Formula & Symmetry & Method & ⟨ε$_2$^inter⟩ (800–2500 nm) \\
\hline
NiCaSb$_2$ & P4/nmm, tetragonal & ML-r2SCAN+rVV10 & 30.7 \\
In$_3$Pd$_2$NiLa$_3$ & P$\bar{6}$2m, hexagonal & ML-DFT (r2SCAN) & 32.5 \\
Ni$_4$Ge$_3$As & Pm, monoclinic & ML-DFT (r2SCAN) & 25.7 \\
RhCo$_9$In$_2$Al & Immm, orthorhombic & ML-DFT (r2SCAN) & 44.6 \\
AsHfPd$_4$Si$_2$ & Amm2, orthorhombic & ML-DFT (r2SCAN) & 25.4 \\
Ca2Ir2In & Immm & ML-DFT (r2SCAN) & 20.5 \\
Hg$_3$Ru$_4$La & P4/mmm, tetragonal & ML-DFT (r2SCAN) & 41.4 \\
Bi$_2$La$_3$Se & Immm, orthorhombic & ML-r2SCAN+rVV10 & 2.2 \\
ZrNiCuZn & P-1 & ML-DFT (r2SCAN) & 38.2 \\
V$_2$Co$_2$Ir$_2$TeAl & P$\bar{4}$m2, tetragonal & ML-DFT (r2SCAN) & 24.0 \\
AgPdScY & P4mm, tetragonal & ML-DFT (r2SCAN) & 17.5 \\
Co$_3$La$_4$Ca$_{15}$Si$_{17}$ & Pmm2, orthorhombic & ML-DFT (r2SCAN) & 17.2 \\
Ga$_6$PtRuBa$_2$ & R$\bar{3}$m, rhombohedral & ML-DFT (r2SCAN) & 31.5 \\
Os$_9$CeSi$_4$ & I4/mcm, tetragonal & ML-DFT (r2SCAN) & 47.2 \\
Ti2CuSi2 & C2/m & ML-DFT (r2SCAN) & 32.2 \\
SnMg$_2$Ir$_4$Hf & P4/mmm, tetragonal & ML-DFT (r2SCAN) & 30.3 \\